Machine-learning estimates, not calculations

Task: estimate the ML-estimated HSE06 result for the first-neighbour pair formed by I occupying one O site and the Ge_Ga substitutional defect in beta-Ga2O3 [C2/m].
Answer: binding energy (positive if they attract) (Ge_Ga(+1) + I_O(+1) → Ge_Ga–I_O(+2)) -0.67 eV

Task: estimate the estimated HSE06 result for the C_B substitutional defect directly beside a single F interstitial in cubic BN.
Answer: binding energy associated with C_B(-1) + F_i(-1) → C_B–F_i(-2) 0.52 eV